At the ML-DFT-r2SCAN level, Sc2Mo2C3 (space group C2/m, monoclinic) shows a compressional wave velocity of 7.7 km s⁻¹.

According to ML-DFT-r2SCAN, BaAg10In2 (space group Fmmm) has a Fermi-surface rms average of v_F of 7.6 ×10⁵ m/s.

According to ML-DFT-r2SCAN, YSiAsO5 (space group P21/c, monoclinic) has an elastic modulus (E) of 132 GPa.

At the ML-DFT-r2SCAN level, HfNiPb5 (space group P4/mmm) shows a plasma frequency along the direction where it is highest of 5.3 eV.

According to ML-r2SCAN+rVV10 with HSE06 band edges, P63/mmc Tl(10-11) on Pmn21 Ag3PS4(110) (remark: this method failed a lab check) has a hole Schottky barrier of 1.3 eV.

According to ML-r2SCAN+U, Ba2W3O8 (space group P-1, triclinic) has a largest phonon band gap of 16 cm-1.

At the ML-r2SCAN + SOC level, Sr3Ca4Be8Cr2N14 (space group P2221, orthorhombic) shows a spin splitting of the valence band of 0.0 meV.

At the ML-DFT-r2SCAN level, ordered In1.5Ga1.5Rh (space group P42/mnm, tetragonal) shows a DOS at E_F with SOC of 0.30 per eV per atom.

According to ML-r2SCAN with HSE06 band edges, the Zr2Rh/4H-SiC(0001) contact (remark: this method failed a lab check) has a hole Schottky barrier of 2.0 eV.

According to ML-DFT-r2SCAN, Tl2Mo9S11 (space group R-3) has a cohesive energy including spin-orbit coupling of 4.7 eV atom⁻¹.

According to ML-DFT-r2SCAN, a neutral missing Ti atom (V_Ti) in titanium silicon carbide (space group P63/mmc, hexagonal) (μ_Ti at the Ti-rich limit) has an E_f (unrelaxed) of 6 eV.

At the ML-DFT-r2SCAN level, Zr3Pd4Te4 (space group I-42m, tetragonal) shows a theoretical minimum κ_L of 0.58 W/mK.

At the ML-DFT-HSE06 level, MgZn2As2 (space group P-3m1, trigonal) shows a refraction index of 3.4.

At the ML-DFT-r2SCAN level, Ta4InGeN2 (space group P-4n2, tetragonal) shows a second-order elastic constant C13 of 156 GPa.

According to ML-DFT-r2SCAN, Ti6MnFe3As6 (space group C2/m, monoclinic) has a DOS at E_F of 0.46 per eV per atom.

According to ML-r2SCAN+U, NaCo3(NbO4)3 (space group P1, triclinic) has a second-order elastic constant C13 of 97 GPa.

According to ML-r2SCAN+rVV10, Se9H7FO4 (space group P-1, triclinic) has an energy of the next conduction band above the lowest one of 0.1 eV.

According to ML-DFT-r2SCAN, Hf9V4Se (space group Cmcm, orthorhombic) has a F_vib(1000 K) of -462 meV atom⁻¹.

According to ML-r2SCAN+rVV10 shifted to the HSE06 gap, CH6As2 (space group P21/c, monoclinic) has a Δn at 589 nm of 0.23.

According to ML-r2SCAN+rVV10, tetragonal Ba3SiO5(001) grown on BaZrH6(10-10) (R-3) has an interface dipole potential step ΔV of -1.6 eV.

At the ML-r2SCAN + SOC level, Rb2LaNpO6 (space group P21/c, monoclinic) shows a r²SCAN bandgap including SOC of 1.0 eV.

According to ML-DFT-PBEsol, a neutral missing Hg atom (V_Hg) in LaHg5 (space group Pma2, orthorhombic) has a change in total cell magnetization due to one vacancy of 0.00 μB.

At the ML-DFT-r2SCAN level, Ti4NSe3 (space group Fd-3m, cubic) shows a lightness (L*) of 75.

At the ML-r2SCAN+U level, NaGeSi2O6 (space group C2/c, monoclinic) (at T = 300 K) shows a constant-volume heat capacity of 2.5 MJ/(m³ K).

At the ML-DFT-r2SCAN level, ThY5 (space group Cm, monoclinic) shows an elastic modulus (E) of 67 GPa.

According to ML-r2SCAN+U and HSE06, NaCaMn2(HAsO4)2(AsO4) (space group C2/c, monoclinic) has an ionic contribution to the dielectric constant of 6.

According to ML-r2SCAN+rVV10 shifted to the HSE06 gap, Tl2CuHgBr6 (space group C2/m, monoclinic) has a refractive index at a wavelength of 589 nm of 2.4.

At the ML-r2SCAN+rVV10 with HSE06 band edges level, a missing Ag atom (V_Ag) in AgMgAlTe3 (space group Cm, monoclinic) (in the growth limit that most favours this defect) (remark: further charges may be stable) shows a formation energy at the VBM for charge state -1 of 0.7 eV.

At the ML-DFT-r2SCAN level, Ti4InIr5 (space group P4/mmm) shows a visible light transmittance of a 10 nm film of 17 %.

At the ML-DFT-r2SCAN level, Hf5Zn2C3 (space group R-3m, rhombohedral) shows a second-order elastic constant C33 of 251 GPa.

At the ML-DD-r2SCANH with spin-orbit coupling level, LiZn2AlO4 (space group I-4, tetragonal) shows a difference between the lowest direct and fundamental band gaps (E_dir − E_g) in DD-r2SCANH of 0.04 eV.

At the ML-r2SCAN + SOC level, ordered Ba0.2Ca0.8Se (space group I4/mmm, tetragonal) shows a valence-band spin-splitting strength α_v of 0.000 eV Å.